| Compound | Symmetry | Case | Theory | Remark | Result |
|---|---|---|---|---|---|
| AlN(10-10) with a TiSb2 overlayer | - | - | ML-r2SCAN with HSE06 band edges | this method failed a lab check | electron Schottky barrier 2.24 eV |
| Ca18Ge6PbO4 | C2/m | at 300 K | ML-r²SCAN | - | isotopically pure lattice thermal conductivity 1.63 W/(m·K) |
| cadmium palladium selenide (CdPdSe) | Pca2_1 | - | ML-r²SCAN | - | static dielectric constant 27.3 |
| Pb(111) on BaO-ended BaSnO3(001) (cubic perovskite structure) | - | - | ML-r2SCAN+rVV10 with HSE06 band edges | - | electron Schottky barrier -0.13 eV |
| La2O3 | Ia-3 | O migration by the vacancy mechanism, charge: -2, path: the easiest | ML-HSE06 on a learned potential's paths | - | activation barrier for hopping 0.73 eV |
| Tm(0001) on SnSe(010) (Cmcm) | - | - | ML-r2SCAN+rVV10 | this method failed a lab check | work of separation per unit area 2.25 J/m2 |
| a-AlO0.6N0.6/Ge interface | - | - | ML-r2SCAN with hybrid band edges | a learned potential made the glass; this method failed a lab check | conduction band offset of Al1O0.6N0.6 with respect to Ge 2.00 eV |
| Ag4Zn3Be | P4/mmm | (112) surface | ML-r²SCAN | - | work function 4.62 eV |